Approximate values: calculated results with some random noise added.

Within approximate HSE06, the metastable (+/0) thermodynamic transition level above the valence band edge for the complex formed by a nitrogen atom occupying an oxygen lattice site and a germanium atom occupying a lanthanum lattice site (N_O–Ge_La) in A-La2O3 comes to 2.0 eV.
The approximate r2SCAN (VASP, on a learned potential's structure, coarse mesh) result for the segregation energy per point defect of the Ru(11-21) GB with C_i at site 1 is -0.9 eV.
At the approximate r2SCAN+rVV10 level, the work of separation W_sep for R-3c GaF3(10-14) on R-3m LaSb5O12(10-14) is 1.07 J m-2.
For the complex formed by oxygen at an interstitial site and a scandium atom occupying a silicon lattice site (O_i–Sc_Si) in 4H-SiC (P63mc, #186), we find the approximate r2SCAN (0/−) thermodynamic transition level above the valence band edge to be about 0.9 eV.
With exchange and correlation described by approximate r2SCAN, the CBO (Si0.75Ge0.25 − Si) for the interface between the Si0.75Ge0.25 film and the Si(001) substrate (remark: the alloy is an ordered stand-in) is 0.0 eV.
System: Si1−xGex (x = 0.40625)/Si0.21875Ge0.65625Sn0.125, pseudomorphic on Si0.25Ge0.75(001); functional: approximate HSE06 with spin–orbit coupling; VBO (Si0.59375Ge0.40625 − Si0.21875Ge0.65625Sn0.125): about -0.41 eV.
With approximate r2SCAN+rVV10 with HSE06 band edges, the CBO (Mo0.75W0.25S2 − MoSe2) for MoxW1−xS2 (x = 0.75)/MoSe2 bilayer is about -0.76 eV.
With exchange and correlation described by approximate r2SCAN (VASP, relaxed, k points: 4, spin orbit: False), the energy change on segregation from the bulk for the Sb-for-Si substitution in layer 2 of a-Ti0.50Si0.50/Si interface sample 11 (site 4, NN: 3 Ti + 2 Si) is -1.49 eV.
The approximate HSE06 number for the (5+/3+) thermodynamic transition level above the valence band edge of the complex formed by a carbon atom occupying an oxygen lattice site and a beryllium atom occupying a gallium lattice site (C_O–Be_Ga) in β-Ga2O3 (remark: Be_Ga–C_O(+5) has rearranged away from the named sites; Be_Ga–C_O(+5) may not be converged) is 2.35 eV.
For a system consisting of Br as an interstitial at the interface of Si on Si0.75Ge0.25(001) (1.66×10¹⁴ per cm²) (remark: the alloy is an ordered stand-in), the approximate HSE06 energy change on moving the impurity from bulk silicon to the interface is -0.02 eV.
System: HfS2/WSe2 bilayer (remark: this method failed a lab check: barrier for holes); functional: approximate r2SCAN+rVV10 with HSE06 band edges; VBO (WSe2 − HfS2): 1.5 eV.
For N on O's site next to Zn on Ga's site in InGaZnO4 (P2/m, an ordered alloy), the pair binding energy (isolated defects minus complex) for neutral pair from neutral constituents at the approximate HSE06 level of theory is about 0.27 eV.
Note on Fm-3m Al(111) on R-3 ZnSnF6(01-12) (remark: this method failed a lab check: a barrier's change between two metals on one substrate): Ec − EF at the interface with approximate r2SCAN+rVV10 with HSE06 band edges is 0.4 eV.
The table lists the approximate r2SCAN migration energy (Em) for three-dimensional transport for molybdenum diffusing interstitially in zincblende BN (F-43m, #216, 2+ charge state) as 1.5 eV.
Based on approximate HSE06, the partitioning energy (bulk In0.25Ga0.75As minus bulk GaAs) for substitutional Se on the As site at the In0.25Ga0.75As/GaAs(001) interface (1.56×10¹⁴ per cm²) is estimated at about -0.19 eV.
The predicted (2+/+) thermodynamic transition level above the valence band edge for the complex formed by a nitrogen-on-boron antisite defect and a carbon atom occupying a boron lattice site (N_B–C_B) in h-BN (P63/mmc, #194), using approximate r2SCAN, is about 0.14 eV.
Applied to GaAs on Ge(110) with Al incorporated on Ge sites at the interface (1.46×10¹⁴ per cm²), approximate r2SCAN gives the energy change on moving the impurity from bulk germanium to the interface as -0.2 eV.
